amorphous Si52Mg42Zr6 oxide / ML-r2SCAN+rVV10 (remark: a learned potential made the glass) / mass density (ρ) 2.88 g/cm3
largely disordered Lu₃W gate electrode on a-HfSiO₄ / ML-DFT-r2SCAN (remark: a learned potential made the glass) / ideal work of separation with unrelaxed surfaces 3.84 J m-2
Mg₃La/ZnTe(001) interface / ML-r2SCAN with HSE06 band edges (remark: this method failed a lab check) / n-SBH 0.69 eV
cobalt-yttrium-boron-nitrogen glass (68 at.% Co, 9 at.% Y, 19 at.% B and 4 at.% N) / ML-DFT-r2SCAN (remark: a learned potential made the glass; the modulus is about 15% above a fully relaxed glass's) / tensile modulus 147 GPa
amorphous Hf87Y8Si5 oxynitride with 50% N / ML-r2SCAN+rVV10 (remark: a learned potential made the glass) / mass density (ρ) 9.42 g/cm3
NbSeBr in R3m, (11-20) surface / ML-r2SCAN+rVV10 / valence band maximum below the vacuum level 4.91 eV
Hf₅Si₃ in P6₃/mcm, #193 / ML-DFT-r2SCAN / intraband plasma energy at the r2SCAN level 2.98 eV
Ac₅As₄Pd₂Se₄O₇ in I4̄3m, #217 / ML-DFT-r2SCAN / predicted band gap Eg 0.00 eV
Hf₃Sn₆O₄ in R3̄c, #167 / ML-DFT-r2SCAN / average linear thermal expansion coefficient at room temperature 10.9 10⁻⁶/K
PbHf₀.₇₅Sn₀.₂₅O₃/Sr₀.₅Pb₀.₅Hf₀.₅Ti₀.₅O₃ heterostructure, strained to KTa₀.₂₅Nb₀.₇₅O₃ (001) / an ML model of a dielectric-dependent hybrid+SOC (remark: this method failed a lab check) / CBO (Sr₀.₅Pb₀.₅Hf₀.₅Ti₀.₅O₃ − PbHf₀.₇₅Sn₀.₂₅O₃) 0.57 eV
Mo₂OF₈ in C2/m, #12 / ML-r2SCAN+U / electron effective mass 2.9 m_e
InRhN₂ in P4/mmm, #123, N vacancy diffusion, path: the easiest / ML-r2SCAN on a learned potential's paths / diffusion energy barrier 1.53 eV
C₈H₁₅Cl₃HgN₂ in Cc, #9, Cl-site vacancy (V_Cl), in the growth limit that most favours this defect / ML-r2SCAN+rVV10 with HSE06 band edges (remark: further charges may be stable) / defect formation energy at mid-gap 0.89 eV
P-3m1 PtS2(0001) on I-4 InPS4(100) / ML-r2SCAN+rVV10 (remark: this method failed a lab check) / W_sep 0.17 J m-2
Nb2MoO6 in P42/mnm, (110) surface / ML-RPBE / CO adsorption energy (RPBE) -0.57 eV
Ga-Si-Hf-In-O glass (cation ratio Ga:Si:Hf:In = 59:25:10:6) / ML-r2SCAN with HSE06's shift (remark: a learned potential made the glass; this method failed a lab check) / predicted Tauc optical gap 4.16 eV
a-Ge₀.₆Pr₀.₄O₁.₈/GaN interface / ML-r2SCAN with hybrid band edges (remark: a learned potential made the glass; this method failed a lab check; 4f levels left out) / CBO (Ge₀.₆Pr₀.₄O₁.₈ − GaN) 1.38 eV
YGa/ZnO(0001̄) interface / ML-DFT-r2SCAN / interface energy -4.94 J m-2
Sr₇ZnAs₃P₇ in P2₁/c, #14 / ML-r2SCAN+rVV10 / electron effective mass 0.66 m_e
V₂Mo₃O₁₄ in Pmmn, #59 / ML-DD-r2SCANH with spin-orbit coupling / predicted band gap Eg 2.96 eV
non-crystalline niobium-germanium-antimony (73 at.% Nb, 9 at.% Ge and 18 at.% Sb) / ML-r2SCAN with HSE06's shift (remark: a learned potential made the glass; this method failed a lab check) / predicted Tauc optical gap 2.69 eV
monolayer ZrNCl on NiSi2(111) / ML-r2SCAN+rVV10 / work of separation without relaxation 0.27 J m-2
two-layer ZnAl₂Se₄ / ML-r2SCAN+rVV10 (remark: this method failed a lab check) / work of separation W_sep 0.323 J m-2
amorphous SiO₂/HfO₂ stack with an oxide layer whose cations are 50% mercury and 50% molybdenum / ML-DFT-r2SCAN (remark: a learned potential made the glass; this method failed a lab check; the HfO2 is largely crystalline) / Vth change -0.660 V
Al₃₂.₂Si₇.₃B₃.₄O₃₄.₈N₂₂.₂ glass / ML-r2SCAN with HSE06's shift (remark: a learned potential made the glass; this method failed a lab check) / predicted Tauc optical gap 4.86 eV
ThZr3Ru4 in Im-3m / ML-DFT-PBEsol / electrical resistivity at 300 K 8.9 uOhm cm
AlSb/AlGaSb (6.25% Al) heterostructure, strained to GaSb (110) / ML-HSE06+SOC (remark: this method failed a lab check) / VBO (AlSb − Al₀.₀₆₂₅Ga₀.₉₃₇₅Sb) -0.40 eV
hexagonal C(0001)/cubic K₂S(111) stack, fit 3 / ML-r2SCAN+rVV10 with HSE06 band edges (remark: this method failed a lab check) / n-SBH 2.85 eV
Ti3P-type Ta₃Si, (210) facet / ML-RPBE / OH adsorption energy (RPBE) -1.73 eV
Ir₂(AsO₄)Cl in P2₁/m, #11 / ML-r2SCAN+U and HSE06 / total (electronic + ionic) dielectric constant 7.9
two-layer TlSiTe₃ / ML-r2SCAN+rVV10 (remark: this method failed a lab check) / work of separation W_sep 0.307 J m-2
P63/mmc Ru(10-11) on Pnma Sb2Se3(100) / ML-r2SCAN+rVV10 with HSE06 band edges (remark: this method failed a lab check) / n-SBH 0.77 eV